Surrogate-model predictions

ML-estimated HSE06 run on m-HfO2, interstitial fluorine atom paired with an interstitial nitrogen atom (remark: shallow levels aren't counted) finished: transition level above valence band (+1/0) = 2.24 eV